Formula & Symmetry & System & Method & ΔE$_{f}$ [eV] \\
\hline
iron beryllium boride FeBe$_{4}$B & R3m & neutral B vacancy defect (VB), B-rich & ML-DFT-r2SCAN & 1.8 \\
MgSn(BiO$_{3}$)$_{2}$ & R$\bar{3}$ & neutral Sn vacancy defect (VSn), Sn-rich & ML-DFT-r2SCAN & 8.0 \\
LaRhS & Pnma & neutral S vacancy, S-rich & ML-DFT-r2SCAN & 4.2 \\
ZnO & F-43m & neutral Zn vacancy, Zn-rich & ML-DFT-r2SCAN & 6.2 \\
manganese iron oxide MnFe$_{7}$O$_{8}$ & P2/c & neutral O vacancy defect (VO), O-rich & ML-r2SCAN+U & 4.3 \\
PbHSe & P2$_{1}$/c & neutral Se vacancy defect (VSe), Se-rich & ML-r2SCAN+rVV10 & 1.8 \\
intermetallic Ta$_{4}$Al$_{5}$ & I4/mmm & neutral Al vacancy defect (VAl), Al-rich & ML-DFT-r2SCAN & 1.9 \\
niobium zinc germanide Nb$_{4}$ZnGe & P4/mcc & neutral Nb vacancy defect (VNb), Nb-rich & ML-DFT-r2SCAN & 2.8 \\
La$_{21}$Pt$_{8}$C$_{12}$Bi$_{7}$ & Fm$\bar{3}$m & neutral Bi vacancy defect (VBi), Bi-rich & ML-DFT-r2SCAN & 2.7 \\
magnesium titanium oxide MgTiO$_{3}$ & R3c & neutral Mg vacancy defect (VMg), Mg-rich & ML-DFT-r2SCAN & 9.3 \\
platinum manganese arsenide PtMnAs & P4/nmm & neutral As vacancy defect (VAs), As-rich & ML-DFT-r2SCAN & 1.3 \\
RaCa$_{2}$Al$_{4}$Hg$_{4}$O$_{11}$ & R$\bar{3}$ & neutral O vacancy defect (VO), O-rich & ML-DFT-r2SCAN & 3.9 \\
C$_{3}$H$_{2}$O$_{4}$ & P4$_{1}$2$_{1}$2 & neutral O vacancy defect (VO), O-rich & ML-DFT-r2SCAN & 2.9 \\
La$_{2}$TeS$_{2}$ & Cc & neutral S vacancy defect (VS), S-rich & ML-DFT-r2SCAN & 4.5 \\
Ag9Pt3B & P21/c & neutral Pt vacancy, Pt-rich & ML-DFT-r2SCAN & 1.3 \\
potassium beryllium hydride KBeH$_{3}$ & Pnma & neutral H vacancy defect (VH), H-rich & ML-DFT-r2SCAN & 1.8 \\